ML-r²SCAN+rVV10 predicts that K3Sc3USe8(01-15) surface (space group R-3m, No. 166) has an ionization energy of 4.04 eV.

ML-r²SCAN+rVV10 with HSE06 band edges gives CdO(100) grown on Mg2Sn(110) a band offset VBM(CdO) − VBM(Mg2Sn) of -2.09 eV.

ML-HSE06 predicts that monoclinic Gd2WO6(1 0 0) surface (from the bulk band edges) has an ionization energy of 6.71 eV.

ML-r²SCAN gives In2GaF9 (space group P321) an ion-clamped dielectric constant of 2.17.

ML-optB86b-vdW gives BaGe2 (barium digermanide) (space group P-3m1, No. 164) an enthalpy of formation of -0.57 eV atom⁻¹.

ML-HSE06 gives a Mg atom occupying a H lattice site in HBO2 (metaboric acid) (space group P2_12_12_1, No. 19) (remark: further charges may be stable) a (+/0) defect level above the top of the valence band of 5.72 eV.

ML-r²SCAN with hybrid band edges gives the Y0.6Hf0.4O1.7/1L-MoS2 interface (remark: a learned potential made the glass; this method failed a lab check) a conduction-band offset ΔEc (Y0.6Hf0.4O1.7 minus MoS2) of 3.24 eV.

an ML model of a learned potential predicts that amorphous As31Ge22Se30Te17 has a volumetric mass density of 4.62 g/cm³.

ML-r²SCAN predicts that Fe2Pd8As (space group Cmce) has a plasma frequency of 3.35 eV.

ML-HSE06 with spin–orbit coupling gives the In0.375Ga0.625As0.75P0.25/InxAl1−xP (x = 0.125) heterojunction, pseudomorphic on GaAs(001) (remark: this method failed a lab check) a band offset VBM(In0.375Ga0.625As0.75P0.25) − VBM(In0.125Al0.875P) of 0.86 eV.

ML-r²SCAN with HSE06 band edges gives the K vacancy in K5Y2Sn4O13F (space group P2_1/m, No. 11) (remark: further charges may be stable) a (0/−) defect level above the top of the valence band of 1.05 eV.

ML-r²SCAN and HSE06 predicts that NaCaBe2In3B2F16 (space group P-1) has an ion-clamped dielectric constant of 2.36.

ML-r²SCAN predicts that HfP2OsPb(0 1 3) surface (space group Immm, No. 71) has a surface energy γ of 0.77 J/m^2.

ML-r²SCAN+rVV10 with HSE06 band edges predicts that 1L-Bi2Te3 contacted by Zn(0001) (remark: this method failed a lab check) has an n-type SBH of -0.67 eV.

ML-r²SCAN with HSE06 band edges gives a Be contact on F-terminated diamond(001) (remark: this method failed a lab check) an n-type SBH of 1.30 eV.

ML-r²SCAN+rVV10 gives A15 Nb3Rh a G of 102 GPa.

ML-r²SCAN predicts that TmHg3 (space group P6_3/mmc, No. 194) has a Drude plasma frequency calculated with r2SCAN of 5.53 eV.

ML-r²SCAN gives the (101) surface of AgPtFeO4 (space group Imma) (from the bulk band edges) an ionization energy of 4.67 eV.

ML-HSE06 predicts that Mo3TiV4O12N4 (space group Cm) (remark: without LO-TO splitting) has a top zone-centre optical mode of 886 cm^-1.

ML-r²SCAN gives Sr2Be3ZnCd6Sb6S2 (space group P-1) a G of 25.3 GPa.

ML-r²SCAN predicts that LaLu2N3(10-10) surface (space group P6_3/mmc, No. 194) has a surface energy γ of 1.18 J/m^2.

ML-PBEsol predicts that the (01-14) surface of Ti4TaTl4N3 (space group P-3m1) has a surface energy γ of 0.97 J/m^2.

ML-HSE06 gives the Be vacancy in MgBe2H6 (space group P2_1/c, No. 14) (remark: further charges may be stable) a (0/−) defect level above the top of the valence band of 2.85 eV.

ML-HSE06 gives K9AlTl2O3 (space group C2/m, No. 12) an estimated Eg of 0.00 eV.

ML-r²SCAN predicts that Ta5Fe4Ir (space group P4/mmm, No. 123) has a bulk modulus B0 of 222 GPa.

ML-PBEsol gives Mn3Co2Ge5 (space group P-3m1, No. 164) a G of 82 GPa.

an ML model of a dielectric-dependent hybrid with spin–orbit coupling predicts that the PbSnxTi1−xO3 (x = 0.5)/NaSbO3 heterojunction, pseudomorphic on LaAlO3(001) (remark: this method failed a lab check) has a band offset VBM(PbSn0.5Ti0.5O3) − VBM(NaSbO3) of 2.03 eV.

ML-r²SCAN gives LiCo2Ni2 (space group I4/mmm, No. 139) a G of 62 GPa.

ML-r²SCAN+D3 gives melt-quenched amorphous GeAsSb (atomic ratio Ge:As:Sb = 8:6:86) (remark: a learned potential made the glass) an estimated band gap Eg excluding band-tail states of 1.06 eV.

ML-HSE06 with spin–orbit coupling gives In0.3125Al0.0625Ga0.625As0.6875Sb0.3125/AlAs0.25Sb0.75 on InP(001) (remark: this method failed a lab check) a band offset CBM(AlAs0.25Sb0.75) − CBM(In0.3125Al0.0625Ga0.625As0.6875Sb0.3125) of 0.60 eV.

ML-r²SCAN+rVV10 with HSE06 band edges predicts that 1L-PtTe2 contacted by NiAl(110) (remark: this method failed a lab check) has an n-type SBH of 0.86 eV.

ML-r²SCAN+rVV10 gives melt-quenched amorphous Ga–Zn–In–Ta–O (17.3 at.% Ga, 9.7 at.% Zn, 9.3 at.% In, 4 at.% Ta and 59.7 at.% O) (remark: a learned potential made the glass) a volumetric mass density of 6.14 g/cm³.